Estimates, from a fitted model

# ML-estimated volume per atom [Å³]; ML-estimated bulk modulus [GPa]; ML-estimated thermal conductivity [W/(m K)]
PrHfAgGe2 | 20, 97, 12
CsH5Si6O6F2 | 15.2, 16.6, 2.4
SrAuSi | 24, 68, 15
Cs2PdBr4 (Cmcm) | 42, 10.4, 0.76
Zr2Ni21Al6 | 12.0, 177, 13
Sb2SeO6 | 13.6, 65, 4.2
AsPBr8O (Pnma) | 31, 8.5, 0.58
AgSbH6C4N2O6 | 11.1, 19.0, 1.0
KTb2Se6 | 27, 39.4, 2.4
CeCuF | 18.2, 71, 3.9
CsGdH2S2O9 | 14.0, 37.0, 1.6
CuRhF5 | 11.9, 51, 2.7
Hf3Ga6Fe2 | 15.9, 133, 10
Zr4Sb11S22 | 24, 32.8, 1.2
MgSe2 | 22, 58, 2.9
CdWS4 (Cmmm) | 23, 27.8, 2.1
Zn2Ga1.98Al0.02H2OF10 | 10.6, 57, 2.5
RbNiC3S3N3 | 19.9, 15.2, 2.0
LiMgAsSe4 | 24, 28.6, 1.3
TaAl2Pd5 | 14.7, 183, 15
Y0.7Nd0.3Fe2 (Fd-3m) | 16.9, 93, 10
Sr3La5I | 42, 23.0, 2.7
DyH3 | 9.6, 89, 6.5
HgY2Te2S2O5 | 18.8, 53, 1.3
Cs2I4Zn | 47, 9.4, 0.48
CsAuCl4 | 31, 12.1, 0.69
K0.9HoAg0.1Se2 | 28, 39.4, 1.4
LaC | 22, 71, 7.1
CsC2Se2NO4F6 | 16.1, 13.2, 0.8
Cs0.85Rb0.15CaF3 | 18.7, 48.5, 1.7
Cu2BiS4 | 20, 52, 0.9
CoH7Be3NS7 | 13.9, 29.0, 2.3